Task: estimate the ML-DFT-r2SCAN result for Sr2CaNi3P6Rh3 [#160].
Answer: formation enthalpy -0.9 eV per atom

Task: estimate the ML-DFT-r2SCAN result for NbMoO5 (niobium molybdenum oxide) [#25].
Answer: formation enthalpy -2.4 eV per atom

Q: What does ML-DFT-r2SCAN give for NaInSe2O8 [#2]?
A: The formation enthalpy is -1.2 eV per atom.

Task: estimate the ML-r2SCAN+rVV10 result for SiPoF8 [P-3].
Answer: formation enthalpy -2.9 eV per atom